Machine-learning estimates, not calculations

ML-predicted HSE run on monoclinic hafnium(IV) oxide (#14), Cuᵢ–Nᵢ complex finished: pairing energy for Cuᵢ (q = +2) + Nᵢ (q = +2) -> (Cuᵢ–Nᵢ) (q = +4) (energy cost of separating the pair) = -0.54 eV
ML-estimated HSE run on wurtzite zinc monoxide (#186), Be_{Zn}–Nb_{Zn} complex finished: pairing energy for neutral defects (energy cost of separating the pair) = 0.14 eV
surrogate HSE run on indium gallium zinc oxide (InGaZnO₄) (#10), Ga_{Zn}–Ge_{Ga} complex, compositionally ordered alloy finished: pairing energy for Ga_{Zn} (q = +1) + Ge_{Ga} (q = +1) -> (Ga_{Zn}–Ge_{Ga}) (q = +2) (energy cost of separating the pair) = -0.35 eV
ML-estimated HSE run on α-Al2O3 (R-3c), Fe on Al's site next to Si on Al's site finished: pairing energy for Fe_{Al} (q = -2) + Si_{Al} (q = -1) -> (Fe_{Al}–Si_{Al}) (q = -3) (energy cost of separating the pair) = 0.35 eV
surrogate HSE run on alpha-beryllium monoxide, Ge_{Be}–W_{Be} complex finished: pairing energy for Fermi energy at the conduction band edge (energy cost of separating the pair) = -0.33 eV
ML-HSE run on HfZrO4 (Pc), Lu on Zr's site next to interstitial Co, an ordered alloy finished: pairing energy for neutral defects (energy cost of separating the pair) = 3.93 eV
surrogate HSE run on β-gallium sesquioxide, Fe_{Ga}–P_{Ga} complex (remark: shallow levels aren't counted) finished: E(2+/+) - E_VBM = 2.85 eV
ML-estimated HSE run on α-quartz silicon(IV) oxide, As_{Si}–Liᵢ complex finished: pairing energy for Fermi energy at the valence band edge (energy cost of separating the pair) = -1.31 eV
ML-estimated HSE run on tungstenite (tungsten(IV) sulfide) (#194), complex of a Sc atom occupying a W lattice site and a vanadium interstitial defect finished: pairing energy for Sc_{W} (q = -2) + vanadiumᵢ (q = +2) -> (Sc_{W}–vanadiumᵢ) (q = 0) (energy cost of separating the pair) = 2.21 eV
ML-r²SCAN run on ZnTe (F-43m), Ga migration by the interstitial mechanism, zinc-blende, charge +1 finished: migration barrier = 0.82 eV
surrogate HSE run on zinc-blende ZnSe (F-43m), F on Se's site next to Mg on Zn's site finished: pairing energy for Fermi energy at the conduction band edge (energy cost of separating the pair) = 0.57 eV
ML-predicted HSE run on diamond cubic Si (Fd-3m), Cl on Si's site next to interstitial vanadium (V, which isn't a vacancy) (remark: shallow levels aren't counted) finished: E(2+/+) - E_VBM = 0.37 eV
surrogate HSE run on monoclinic zirconium(IV) oxide, B_{Zr}–Fe_{Zr} complex (remark: shallow levels aren't counted) finished: E_CBM - E(2-/3-) = 1.8 eV
ML-HSE run on 3C-SiC (F-43m), Ba on Si's site next to a vacancy of Si finished: pairing energy for Ba_{Si} (q = -1) + V_{Si} (q = 0) -> (Ba_{Si}–V_{Si}) (q = -1) (energy cost of separating the pair) = 2.49 eV
ML-predicted HSE run on cubic scandium sesquioxide (#206), N_{O}–Sb_{Sc} complex finished: pairing energy for N_{O} (q = -1) + Sb_{Sc} (q = +2) -> (N_{O}–Sb_{Sc}) (q = +1) (energy cost of separating the pair) = 1.61 eV
surrogate HSE run on h-boron nitride (#194), Ge_{B}–N_{B} complex (remark: shallow levels aren't counted) finished: E(0/-) - E_VBM = 3.49 eV